Approximate values from a learned model for materials that may not exist (not simulated directly).

crystal  space group  system  theory  remark  result
CuCa4O5  C2/m  (101) surface, from the bulk band edges  ML-DFT (r2SCAN)  -  E_vac − E_VBM 3.72 eV
AlGaSb (Al fraction 0.125)/AlGaSb (Al fraction 0.25) heterostructure, pseudomorphic on Al0.9375Ga0.0625Sb(001)  -  -  ML-HSE06 with spin–orbit coupling  this method failed a lab check  VBO (first layer relative to the second layer) 0.07 eV
CuZn/In2AsP(001) contact  -  -  ML-DFT (r2SCAN)  -  interface energy per unit area 0.86 J m⁻²
Fe(110) on Si3N4(10−10) (β-silicon nitride structure)  -  -  ML-r2SCAN+rVV10 with HSE06 band edges  -  Schottky barrier Φ_n 3.35 eV
VP on 6H-SiC(0001)  -  -  ML-r2SCAN with HSE06 band edges  this method failed a lab check  Schottky barrier Φ_n 0.75 eV
SnSi2O6  #14  -  ML-DFT (r2SCAN)  -  high-frequency dielectric constant ε_∞ 2.83
a-Co43Nb34Si23  -  -  ML-DFT (r2SCAN)  a learned potential made the glass  formation energy per atom (E_form) -0.23 eV/atom
Mn2NbSi4MoW3  #156  -  ML-DFT (r2SCAN)  -  rigidity modulus 124 GPa